Surrogate-model predictions (not simulated directly):

Rb<sub>2</sub>MgTaTe<sub>2</sub>O<sub>12</sub> (space group C2, monoclinic) was studied in ML-r2SCAN+U, where its shear modulus of elasticity equals 32 GPa.